Estimated by a model fitted to DFT

crystal  theory  remark  interfacial work of separation [J/m2]
hexagonal Ti2GaN(0001)/orthorhombic palladium monosilicide (111) interface  ML-predicted r²SCAN+rVV10  -  4.4
Pm-3m SrTl(111) on Pm-3m ScRh3(110)  ML-predicted r²SCAN+rVV10  -  2.7
cubic BaNbO3(100)/cubic zinc rhodium oxide (100) interface  ML-predicted r²SCAN+rVV10  this method failed a lab check: work of separation  3.8
orthorhombic IrGe(001)/orthorhombic Pt2Ge3(001) interface  ML-predicted r²SCAN+rVV10  -  3.5
cubic YRh2(110)/tetragonal zirconium silicon selenide (001) interface  ML-predicted r²SCAN+rVV10  -  1.7
hexagonal titanium silicon carbide (0001)/orthorhombic LaRh(001) interface  ML-predicted r²SCAN+rVV10  -  3.3
trigonal BaMg2Sb2(10-11)/tetragonal Zr3GeO8(103) interface  ML-predicted r²SCAN+rVV10  -  1.8
Im-3m Mo(110) on R3c Ag3AsS3(11-20)  ML-predicted r²SCAN+rVV10  this method failed a lab check: work of separation  2.5
hexagonal V2GaC(10-10)/tetragonal zirconium silicate (100) interface  ML-predicted r²SCAN+rVV10  this method failed a lab check: work of separation  0.7
Pnma Co2Si(101) on P6/mmm LaCu2(10-11)  ML-predicted r²SCAN+rVV10  -  3.3
Pm-3m Fe4N(100) on R-3m MoB2(10-14)  ML-predicted r²SCAN+rVV10  -  4.8
hexagonal tungsten disulfide (0001)/rhombohedral SnSb2Te4(0001) interface  ML-predicted r²SCAN+rVV10  -  0.2
orthorhombic zirconium monosilicide (111)/trigonal platinum diselenide (0001) interface  ML-predicted r²SCAN+rVV10  -  1.1
trigonal platinum disulfide (0001)/rhombohedral ZnPdF6(0001) interface  ML-predicted r²SCAN+rVV10  -  0.3
orthorhombic zirconium monosilicide (010)/hexagonal yttrium diboride (11-20) interface  ML-predicted r²SCAN+rVV10  -  2.5
P-31m Ta2N(11-2-1) on I4/mmm BaO2(110)  ML-predicted r²SCAN+rVV10  this method failed a lab check: work of separation  2.4